Calculated results with some random noise added

| crystal | symmetry | case | functional | pair binding energy (Be_Si(-2) + H_i(+1) → Be_Si–H_i(-1)) [eV] |
|---|---|---|---|---|
| 4H-SiC | P63mc | Be on Si's site next to interstitial H | approximate HSE06 | 3.2 |